Estimates, from a fitted model

Table. ML-estimated shear wave velocity [km·s⁻¹].
ordered Mg$_{0.5}$Cd$_{0.5}$Te is 1.61
Ni4Sn3.3Sb8.7 is 2.31
Ag2S0.99Se0.01 is 1.22
Cu$_2$Ga$_{0.21}$Si$_{0.79}$Se$_3$ is 2.20
Ge$_{0.87}$Mn$_{0.05}$Sb$_{0.076}$Bi$_{0.004}$Te is 1.83
Na$_8$Mg$_{15.79}$Cu$_{2.21}$Sb$_{28}$ is 1.92
Zn$_{0.74}$Fe$_{0.18}$Mg$_{0.068}$Ni$_{0.012}$Al$_{1.99}$O$_4$ is 4.80
CaNbCl$_7$ is 1.82
Gd$_{2.86}$Fe$_{5.14}$O$_{12}$ is 3.40
Ni5I2O4 is 2.27
Ga$_{0.09}$In$_{0.91}$As$_{0.76}$Sb$_{0.24}$ is 2.19
CdIn$_2$SiAs$_4$ is 2.36
Mg$_{2.99}$Pr$_{0.01}$Sb$_{0.86}$Bi$_{1.14}$ is 1.69
Ni$_4$Sb$_{8.5}$Sn$_{3.5}$ is 2.31
Li$_{0.8}$Pt$_{0.2}$ is 1.85
CrSbRh is 2.37